{"formula": "BCTa", "sg": "I4/m, No. 87", "xc": "ML-r2SCAN+D4", "enthalpy of formation [eV per atom]": -0.4}
{"formula": "Cu7Ge3", "sg": "C2/m", "xc": "ML-DFT (r2SCAN)", "bulk modulus B [GPa]": 132}